Approximate values from a learned model

Calculations on a (100)-oriented Ca2Ga3Sc10Zn5 surface [I4/mmm] with ML-RPBE yield a RPBE adsorption energy of H of -0.99 eV. Calculations on Co0.37Fe0.36P0.27 amorphous alloy with ML-r2SCAN meta-GGA (remark: a learned potential made the glass; the modulus is about 15% above a fully relaxed glass's) yield an E of 164 GPa.